| crystal | symmetry | case | method | remark | result |
|---|---|---|---|---|---|
| Li₃O₆SbZn₂ | No. 12 | F at the O position (FO) | ML-HSE06 | further charges may be stable | (0/-) acceptor level below the conduction band 0.63 eV |
| Cu(111)–Zr-terminated SrZrO₃(010) interface | - | - | ML-r2SCAN+rVV10 | - | interfacial separation 2.11 Å |
| GaO₁₂Sc₆ | No. 148 | - | ML-r2SCAN+U | - | C12 148 GPa |
| ZnMnMo4O8 | F-43m | - | ML-r2SCAN+U and HSE06 | - | maximum longitudinal piezoelectric strain coefficient 0.7 pC/N |
| Cd₃MgSnSrTe₆ | No. 121 | vacancy on the Mg sublattice (VMg), defect formation energy minimized over growth conditions | ML-r2SCAN+rVV10 with HSE06 band edges | further charges may be stable | formation energy in the 0 charge state with the Fermi level at the valence band maximum 0.91 eV |
| Al₆Cs₈FGe₆HO₂₆ | No. 1 | - | ML-HSE06 | - | predicted E_g^dir 5.21 eV |
| AlCoTa₂ | No. 99 | - | ML-r²SCAN | - | 550 nm reflectance 52.7 % |
| La₂SSn | No. 160 | - | ML-r²SCAN | - | ratio of bulk to shear moduli (K/G) 2.08 |
| Ag2Ga2Te3S | C2 | Ge on Te's site | ML-r2SCAN+rVV10, against HSE06's band edges | - | depth of the defect's deepest level from the nearer band edge 0.53 eV |
| Cr6NiZn5 | Immm | - | ML-r²SCAN | - | largest intraband plasma frequency 3.14 eV |
| Bi₂Ni₃STe₂ | No. 15 | - | ML-r2SCAN+rVV10 | - | theoretical density 8.57 g cm⁻³ |
| RbCl(100)/AgGaTe₂(110) stack, lattice match 2 | - | - | ML-r2SCAN+rVV10 | - | interface dipole (ID) -1.03 eV |
| F-43m AlP(110) on Pnna GeAsSe(001) | - | - | ML-r2SCAN+rVV10 with HSE06 band edges | - | conduction band lineup (film measured from the substrate) 0.17 eV |
| Ba2Pt3HfO12 | P-3 | - | ML-r²SCAN | - | predicted electronic band gap E_g with SOC included 0.01 eV |
| Sr5Ir2Zn5 | C2/m | - | ML-r²SCAN | - | bare Drude plasma energy 2.79 eV |
| BiNi₂O₆Zr | No. 146 | - | ML-r2SCAN shifted to the HSE06 gap | - | refractive index at a wavelength of 589 nm 2.64 |
| STe₂Y₂ | No. 63 | - | ML-r²SCAN | - | E_b (electron polaron) 29 meV |
| MoO₆SnSr | No. 163 | - | ML-r²SCAN | - | vibrational free energy at 298 K 34 meV/atom |
| AgCs₈GaIrMnRu | No. 216 | - | ML-r²SCAN | - | A_U 0.72 |
| P3121 Te(10-10) on Fd-3m Ge(110), fit 2 | - | - | ML-r2SCAN+rVV10 with HSE06 band edges | - | conduction band lineup (film measured from the substrate) -0.39 eV |
| As₂CrO₉Sr₃ | No. 164 | - | ML-r²SCAN | - | energy span of the magnon dispersion 68 meV |
| BaThMo3O12 | P63/m | - | ML-r2SCAN shifted to the HSE06 gap | - | refractive index at 589 nm for light polarized along c 2.02 |
| Cu₂F₂NaO₁₀Se₂ (201̄) surface | No. 12 | from the bulk band edges | ML-HSE06 | - | electron affinity 7.31 eV |
| W(110)–NaTaO₃(010) interface | - | - | ML-r2SCAN+rVV10 | this method failed a lab check | W_ad (capped at 2γ_metal) 0.92 J m⁻² |